Machine-learning estimates, not calculations

P4/mmm NbIr(100) on I4/mmm SrGa4(101); ML-estimated r²SCAN+rVV10; work of separation 3.5 J/m²
hexagonal Co (0001)/L12 NbRh3 (100) stack; ML-estimated r²SCAN+rVV10; work of separation 4.9 J/m²
orthorhombic Cu3Ge (100)/cubic RuAl (110) stack; ML-estimated r²SCAN+rVV10; work of separation 3.4 J/m²
rhombohedral TlBiTe2 (0001)/rhombohedral ZnTiO3 (0001) stack; ML-estimated r²SCAN+rVV10; work of separation 0.4 J/m²
Pm-3m TiRe(110) on I4/mmm Ba2HfS4(001); ML-estimated r²SCAN+rVV10 (remark: this method failed a lab check: work of separation); work of separation 1.7 J/m²
Pmmn Cu3Ge(001) on Pm-3m HoMg(100); ML-estimated r²SCAN+rVV10; work of separation 2.7 J/m²
tetragonal MoSi2 (110)/cubic Ir (100) stack; ML-estimated r²SCAN+rVV10; work of separation 5.5 J/m²
hexagonal NbN (10-11)/hexagonal NbAu2 (10-10) stack; ML-estimated r²SCAN+rVV10; work of separation 4.5 J/m²
tetragonal Nb5Ge3 (211)/bcc Nb (110) stack; ML-estimated r²SCAN+rVV10; work of separation 3.9 J/m²
Pm-3m TbHg(100) on Pmmn Cu3Ge(001); ML-estimated r²SCAN+rVV10; work of separation 2.7 J/m²
Pnma Ni3B(010) on Pnma NiSi(011); ML-estimated r²SCAN+rVV10; work of separation 4.3 J/m²
orthorhombic CaTi2O4 (021)/body-centered tetragonal In (110) stack; ML-estimated r²SCAN+rVV10; work of separation 2.1 J/m²
CsCl-type HoHg (110)/tetragonal Ba2PbO4 (110) stack; ML-estimated r²SCAN+rVV10 (remark: this method failed a lab check: work of separation); work of separation 2.7 J/m²
CaCu5-type ThIr5 (0001)/hexagonal Ta2AlC (0001) stack; ML-estimated r²SCAN+rVV10; work of separation 6.9 J/m²
P6/mmm MgB2(0001) on Pnma PtSi(011); ML-estimated r²SCAN+rVV10; work of separation 2.8 J/m²
SiC (110) [F-43m]/cubic CaSe (100) stack; ML-estimated r²SCAN+rVV10; work of separation 0.6 J/m²
tetragonal Ti2N (210)/SiC (110) [F-43m] stack; ML-estimated r²SCAN+rVV10 (remark: this method failed a lab check: work of separation); work of separation 3.9 J/m²
orthorhombic GeS (001)/cubic SrF2 (111) stack; ML-estimated r²SCAN+rVV10; work of separation 0.2 J/m²
Fd-3m LiGa(100) on F-43m CdS(100); ML-estimated r²SCAN+rVV10 (remark: this method failed a lab check: work of separation); work of separation 1.5 J/m²
β-W (100)/orthorhombic Ag2BaSnS4 (001) stack; ML-estimated r²SCAN+rVV10 (remark: this method failed a lab check: work of separation); work of separation 2.7 J/m²
C40 TaGe2 (0001)/orthorhombic MgB4 (100) stack; ML-estimated r²SCAN+rVV10 (remark: this method failed a lab check: work of separation); work of separation 1.9 J/m²
Rh (001) on a SnO2-ended BaSnO3 (001) substrate; ML-estimated r²SCAN+rVV10 (remark: this method failed a lab check: a work of adhesion's change between two substrates); work of separation 2.3 J/m²
cubic LuMg (100)/orthorhombic MgSiN2 (100) stack; ML-estimated r²SCAN+rVV10 (remark: this method failed a lab check: work of separation); work of separation 2.4 J/m²
tetragonal BaNb4O6 (001)/rock-salt NdN (100) stack; ML-estimated r²SCAN+rVV10 (remark: this method failed a lab check: work of separation); work of separation 1.5 J/m²
Ce (001) on a LaAlO3 (10−14) substrate; ML-estimated r²SCAN+rVV10 (remark: this method failed a lab check: a work of adhesion's change between two substrates); work of separation 2.1 J/m²
P213 RhSi(110) on F-43m YNiBi(110); ML-estimated r²SCAN+rVV10 (remark: this method failed a lab check: work of separation); work of separation 2.5 J/m²
hexagonal Sr (10-10)/hexagonal LaCu2 (0001) stack; ML-estimated r²SCAN+rVV10; work of separation 2.2 J/m²
Fm-3m Cu(111) on Pnma Sb2S3(100); ML-estimated r²SCAN+rVV10 (remark: this method failed a lab check: work of separation); work of separation 1 J/m²
rutile RuO2 (101)/α-Mg3Sb2 (01-11) stack; ML-estimated r²SCAN+rVV10 (remark: this method failed a lab check: work of separation); work of separation 1.9 J/m²
SiC (100) [F-43m]/hexagonal SrAgP (10-14) stack; ML-estimated r²SCAN+rVV10; work of separation 2.9 J/m²
monoclinic CoGe (001)/cubic YH2 (111) stack; ML-estimated r²SCAN+rVV10; work of separation 2.4 J/m²
cubic Cu3Au (100)/tetragonal InGaP2 (001) [zincblende (100)] stack; ML-estimated r²SCAN+rVV10 (remark: this method failed a lab check: work of separation); work of separation 2.1 J/m²